{"formula": "melt-quenched amorphous 52HfO₂·43TiO₂·5ZrO₂", "xc": "ML-r2SCAN with HSE06's shift", "remark": "a learned potential made the glass; this method failed a lab check", "estimated optical band gap (Tauc) [eV]": 4.23}